ML estimates for materials that may not exist (not first-principles results)

Formula	Space group	Functional	Bulk modulus K [GPa]
Li12Al4In15Ga2Ru18	#6	ML-r²SCAN+rVV10	111
TiZrS6	#6	ML-r²SCAN+rVV10	43.6
BaThCl6	P-6	ML-r²SCAN+rVV10	38.1
SrEr2O4	#166	ML-r²SCAN+rVV10	138
Ni8ZnSi2	#71	ML-r²SCAN	205
Zn2CdSe2S	#44	ML-r²SCAN+rVV10	66
Ta4Ir2CuZn	#166	ML-r²SCAN	233
Mn6AsPd3Pt	#99	ML-r²SCAN	121
YAuAl4Si2	#166	ML-r²SCAN	94
BePtSe3	#194	ML-r²SCAN+rVV10	47.5
Li8Ca5Ge3H3	#123	ML-r²SCAN	36.8
Th5GeTe4	#71	ML-r²SCAN	81